orthorhombic ScSr2Te (space group No. 63) by ML-r²SCAN+rVV10 => imaginary part of the interband dielectric function at 5 eV 4.49
monoclinic C4H4BrCuO4PS (space group No. 14) by ML-r²SCAN+rVV10 shifted to the HSE06 gap => ideal solar cell efficiency for a 0.5 μm thick absorber with direct absorption only 1.6 %
triclinic CuCrVP2O8La2 (space group No. 2) by ML-r²SCAN+U => longitudinal sound velocity 5.75 km s⁻¹
interface of Ge0.59375Si0.40625 with Si, (001) orientation, at the in-plane lattice constant of Si0.8125Ge0.1875 by ML-HSE06+SOC => estimated energy gap of Si 1.01 eV
orthorhombic ZnAuBa (space group No. 62) by ML-DFT-r2SCAN => reflectivity at 650 nm 55.0 %
C16H10HgCl4O2 (space group P-1) by ML-r²SCAN+rVV10 shifted to the HSE06 gap => lowest photon energy with direct absorption coefficient α_dir ≥ 10 μm⁻¹ 3.99 eV
monoclinic C7H5O2Br (space group No. 4) by ML-r²SCAN+SOC => linear spin-splitting coefficient for holes 0.0840 eV Å
tetragonal MoSr2SbO6 (space group No. 87) by ML-r²SCAN+U => universal anisotropy 0.37